Predictions of a model fitted to DFT for real and hypothetical materials.

La0.5Bi0.5ScO3/CaHf0.5Ti0.5O3 on LaAlO3(001) / an ML model of a dielectric-dependent hybrid + spin-orbit coupling (remark: this method failed a lab check) / conduction band offset ΔEc (positive if lower in La0.5Bi0.5ScO3) 0.00 eV
NaTa0.5Sb0.5O3/AgSbO3 on NdScO3(001) / an ML model of a dielectric-dependent hybrid + spin-orbit coupling (remark: this method failed a lab check) / conduction band offset ΔEc (positive if lower in NaTa0.5Sb0.5O3) -2.59 eV